A fitted model's guesses

1. monolayer WSe2 on TiN(110): ML-r²SCAN+rVV10 W_ad (unrelaxed) 1.03 J m-2
2. 1L WSi2N4 in contact with TiTe2: ML-r²SCAN+rVV10 W_ad (unrelaxed) 0.28 J m-2
3. 1L SnS2 in contact with Zn(0001): ML-r²SCAN+rVV10 W_ad (unrelaxed) 0.52 J m-2
4. monolayer MoTe2 on Tl(0001): ML-r²SCAN+rVV10 W_ad (unrelaxed) 0.48 J m-2
5. monolayer PdSe2 on Nb(110): ML-r²SCAN+rVV10 W_ad (unrelaxed) 5.27 J m-2
6. monolayer HfSe2 on VTe2: ML-r²SCAN+rVV10 W_ad (unrelaxed) 0.27 J m-2
7. 1L PdS2 in contact with Ni(111): ML-r²SCAN+rVV10 W_ad (unrelaxed) 2.01 J m-2
8. 1L SnS2 in contact with Co(0001): ML-r²SCAN+rVV10 W_ad (unrelaxed) 3.56 J m-2